Output of a DFT surrogate for possibly hypothetical materials (not calculations)

At the ML model of a dielectric-dependent hybrid+SOC level, LaScO3/YInO3 on SrTiO3(001) (remark: this method failed a lab check) shows a conduction band offset ΔEc (positive if lower in the first layer) of -1.23 eV.
At the ML-r²SCAN+rVV10 with HSE06 band edges level, a Rh(001)/LaPO₄(001) (monazite type) stack shows a Schottky barrier height for electrons of 3.69 eV.
At the ML-DD-RSH-CAM level, Nb-site Ni in indium niobate (InNbO₄) [P2/c] (remark: further charges may be stable) shows an acceptor level (0/−) above Ev of 2.19 eV.
At the ML-r²SCAN+rVV10 level, Li₃NbSe₄ [Pmn2₁] shows a G of 8.4 GPa.
According to ML-DFT (r2SCAN), a dilute Ga solute in hafnium (Hf) [P6₃/mmc] has a solution energy referenced to the solute's elemental chemical potential of -0.61 eV.
According to ML-r²SCAN+rVV10, Te-S glass (26 at.% S, balance Te) (remark: a learned potential made the glass) has an energy of formation of 0.13 eV per atom.
At the ML-r²SCAN+rVV10 level, a Ru(0001)/Pd-terminated PdCoO₂(0001) (delafossite type) stack (remark: this method failed a lab check) shows a work of separation of 5.15 J m-2.
At the ML-DFT (r2SCAN) level, amorphous Zr47Al43La10 oxide (remark: a learned potential made the glass) shows a DC dielectric constant of 17.6.
According to ML-DFT (r2SCAN), CaSn(CO₃)₂ [Pc] has an E_f of -1.91 eV per atom.
At the ML-DFT (r2SCAN) level, amorphous Si52In41B7 oxynitride with 41% N (remark: a learned potential made the glass) shows a DC dielectric constant of 11.3.
At the ML-r²SCAN with HSE06 band edges level, the PtGe–AlP(110) interface (remark: this method failed a lab check) shows a Schottky barrier height for electrons of 0.91 eV.
According to ML-DFT (r2SCAN), Ba5SrBe2Si4O16 [P2/c] has a predicted bandgap energy of 5.51 eV.
At the ML-DFT (r2SCAN) level, the (101) AgRh surface [P4/mmm] shows a WF of 4.77 eV.
According to ML-DFT (r2SCAN), amorphous La55Al35Mg10 oxynitride with 22% N (remark: a learned potential made the glass) has a DC dielectric constant of 20.4.
At the ML-RPBE level, the (110) Mn₄Ni₁₅Ge surface [P4/mmm] shows a ΔE_ads(CO) at the RPBE level of -1.58 eV.
According to ML-r²SCAN, from the Fermi surface, Mg₂Ga₂Ge₃Au₃ [P2/m] has an average plasma frequency of 4.97 eV.
At the ML-DFT (r2SCAN) level, K₃VO₄·6H₂O [R3] (T = 300 K) shows an isotope-pure lattice thermal conductivity (LTC) of 1.12 W/(m·K).
At the ML model of a dielectric-dependent hybrid+SOC level, the interface of β-Ga₂O₃ with β-Al₁.₂₅Ga₀.₇₅O₃ grown on β-Al₁.₂₅In₀.₅Ga₀.₂₅O₃(001) (remark: this method failed a lab check) shows a conduction band offset ΔEc (positive if lower in the first layer) of 1.08 eV.
According to ML-DFT (r2SCAN), the (001) HfSiAs surface [I4/mmm] has an E_surf of 0.91 J m-2.
According to ML-DFT (r2SCAN), Ni3Co [I4/mmm] has a Drude plasma energy ħΩ_p of 6.66 eV.
At the ML-r²SCAN with HSE06 band edges level, a Sc-on-Se antisite defect in CuScSe₂ [P3m1] (in the growth environment that most promotes this defect) (remark: further charges may be stable) shows a formation energy ΔEf with the Fermi level at the center of the bandgap of 4.15 eV.
At the ML-DFT (r2SCAN) level, a dilute Bi solute in manganese (Mn) [P4₁32] shows a solution energy referenced to the solute's elemental chemical potential of 0.86 eV.
According to ML-r²SCAN with HSE06 band edges, Zn-site Li in wurtz-kesterite copper zinc silicon sulfide (remark: further charges may be stable) has an acceptor level (0/−) above Ev of 0.19 eV.
At the ML-DFT (r2SCAN) level, NaAlTiO₄ [Pmc2₁] shows a G of 97 GPa.